Estimated by a model fitted to DFT

According to ML-estimated r2SCAN+rVV10, hexagonal YSi₂(101̄0) on Al₄C₃(0001) (remark: this method failed a lab check: work of separation) has an ideal work of separation (W_sep) of 1.07 J/m².

At the ML-estimated r2SCAN+rVV10 level, P4/mbm Mo3B2(100) on Cmcm CaSO4(010) (remark: this method failed a lab check: work of separation) shows an ideal work of separation (W_sep) of 0.86 J/m².

At the ML-estimated r2SCAN+rVV10 level, CsAgO(101) on CrCl₃(0001) shows an ideal work of separation (W_sep) of 0.16 J/m².

According to ML-estimated r2SCAN+rVV10, Fm-3m CoO(100) on Pna21 ZnCl2(100) has an ideal work of separation (W_sep) of 0.79 J/m².

According to ML-estimated r2SCAN+rVV10, Pd₇Se₄(010) on AgTcO₄(112) (remark: this method failed a lab check: work of separation) has an ideal work of separation (W_sep) of 0.78 J/m².

At the ML-estimated r2SCAN+rVV10 level, the BeO(101̄0)/CuAu(101) interface (remark: this method failed a lab check: a work of adhesion's change between two substrates) shows a separation work of 0.54 J/m².

At the ML-estimated r2SCAN+rVV10 level, Ni₃C(011̄2) on Sn(101) shows an ideal work of separation (W_sep) of 3.17 J/m².

According to ML-estimated r2SCAN+rVV10, Ag(110) on CaAg(001) has an ideal work of separation (W_sep) of 1.92 J/m².

According to ML-estimated r2SCAN+rVV10, P63/mcm Ti5Si3(10-11) on P63/mmc PdTe(0001) has an ideal work of separation (W_sep) of 3.71 J/m².

At the ML-estimated r2SCAN+rVV10 level, the NaTaO₃(120)/Ag(111) interface (remark: this method failed a lab check: a work of adhesion's change between two substrates) shows a separation work of 0.51 J/m².

According to ML-estimated r2SCAN+rVV10, ZrSi(010) on Na₃AgO₂(001) (remark: this method failed a lab check: work of separation) has an ideal work of separation (W_sep) of 0.55 J/m².

According to ML-estimated r2SCAN+rVV10, ZrRh₃(100) on MoSe₂(0001) (remark: this method failed a lab check: work of separation) has an ideal work of separation (W_sep) of 1.7 J/m².

At the ML-estimated r2SCAN+rVV10 level, Pd₁₆S₇(110) on ZrGe(010) shows an ideal work of separation (W_sep) of 3.3 J/m².

According to ML-estimated r2SCAN+rVV10, the N-ended tungsten carbide-structured TaN(101̄2)/Be(0001) interface (remark: this method has passed no lab check, and failed one on pairs that react) has a separation work of 2.92 J/m².

According to ML-estimated r2SCAN+rVV10, Fm-3m HfC(100) on P63/mmc Ti(0001) has an ideal work of separation (W_sep) of 3.46 J/m².

At the ML-estimated r2SCAN+rVV10 level, CoSn(0001) on GdSb(100) shows an ideal work of separation (W_sep) of 2.25 J/m².

According to ML-estimated r2SCAN+rVV10, Fddd TiSi2(001) on P42/ncm AuBr(001) (remark: this method failed a lab check: work of separation) has an ideal work of separation (W_sep) of 0.68 J/m².

According to ML-estimated r2SCAN+rVV10, Ti₄O₅(001) on TaTe₄(100) has an ideal work of separation (W_sep) of 1.14 J/m².

According to ML-estimated r2SCAN+rVV10, monoclinic MoTe₂(001) on NbO(110) has an ideal work of separation (W_sep) of 0.77 J/m².

At the ML-estimated r2SCAN+rVV10 level, FePd(101) on Ti₂O(0001) shows an ideal work of separation (W_sep) of 4.52 J/m².

At the ML-estimated r2SCAN+rVV10 level, I41/amd Sn(101) on Pnma PdSi(011) shows an ideal work of separation (W_sep) of 1.55 J/m².

According to ML-estimated r2SCAN+rVV10, cubic GaN(110) on PbI₂(0001) [4H polytype] has an ideal work of separation (W_sep) of 0.25 J/m².

At the ML-estimated r2SCAN+rVV10 level, PaAs(100) on CdZnTe₂(001) [zincblende (100)] (remark: this method failed a lab check: work of separation) shows an ideal work of separation (W_sep) of 0.74 J/m².

At the ML-estimated r2SCAN+rVV10 level, VB(010) on ZrB₂(101̄1) shows an ideal work of separation (W_sep) of 4.88 J/m².